Q: What does ML-r²SCAN give for a-SiO2/a-HfO2 (oxide layer: 75% Ta + 25% La) (remark: a learned potential made the glass; this method failed a lab check; the HfO2 is largely crystalline)?
A: The ΔVT is -0.26 V.

Q: What does ML-r²SCAN give for ScCu on GaSb(110)?
A: The interfacial energy is -0.6 J/m^2.

Q: What does ML-r²SCAN give for crystalline Cr3Hf on amorphous ZrO2 with 7 O/nm² between them (remark: a learned potential made the glass)?
A: The unrelaxed work of adhesion is 3.5 J/m^2.

Task: estimate the ML-r²SCAN result for tetragonal SrCoGe (P4/nmm, #129).
Answer: unscreened plasma frequency 2.5 eV

Q: What does ML-HSE give for monoclinic MgAs2O6 (C2, #5)?
A: The estimated band gap is 5.1 eV.

Q: What does ML-r²SCAN give for monoclinic Rb2SnH2O4 (P2_1, #4)?
A: The static dielectric constant ε0 is 7.

Q: What does ML-r²SCAN give for the orthorhombic La5Pb2Sn2(0 1 0) surface (Cmce, #64)?
A: The electron work function is 2.9 eV.

Task: estimate the ML-r2SCAN+rVV10 with HSE06 band edges result for orthorhombic BaCO3 (001) deposited on hexagonal InGaO3 (0001).
Answer: valence band offset of BaCO3 with respect to InGaO3 1.6 eV

Q: What does ML-r2SCAN+rVV10 give for amorphous hafnium lutetium oxide (Hf0.54Lu0.46O1.77) (remark: a learned potential made the glass)?
A: The energy of formation from the elements is -3.8 eV/atom.

Q: What does ML-r2SCAN+U and HSE06 give for triclinic LiFeInWO6 (P1, #1)?
A: The static dielectric constant ε0 is 18.

Task: estimate the ML-r2SCAN+rVV10 result for the cubic In6Ga9Sb3As2S15(1 1 0) surface (P2_13, #198).
Answer: γ_surf 0.7 J/m^2

Q: What does an ML model of the study of a defect (r2SCAN, against HSE06's band edges, with one trapped carrier's self-interaction removed) give for a thorium atom occupying a molybdenum lattice site (ThMo) in rhombohedral Sr3MoO6 (R-3, #148) (remark: further charges may be stable)?
A: The ΔHf of the defect at EF = E_VBM + Eg/2 in its most favorable growth limit is 2.3 eV.

Task: estimate the ML-r2SCAN+rVV10 with HSE06 band edges result for a NbN (100) contact to 1L MoSSe (S side down) (remark: this method failed a lab check).
Answer: n-type barrier height 0.3 eV

Task: estimate the ML-r2SCAN with HSE06's shift result for amorphous tantalum titanium zirconium yttrium oxide (Ta0.31Ti0.26Zr0.26Y0.17O2.07) (remark: a learned potential made the glass; this method failed a lab check).
Answer: estimated Tauc gap 4.4 eV

Q: What does ML-r²SCAN give for hexagonal Ba9BPPd5O18 (P6_3/mmc, #194) (temp. 300 K)?
A: The lattice contribution to thermal conductivity in the isotopically pure limit is 1.6 W m⁻¹ K⁻¹.

Q: What does ML-r2SCAN+rVV10 with HSE06 band edges give for a film of hexagonal Zr (0001) on TiO2 (001) [P4_2/nmc] (remark: this method failed a lab check)?
A: The n-type barrier height is 0.3 eV.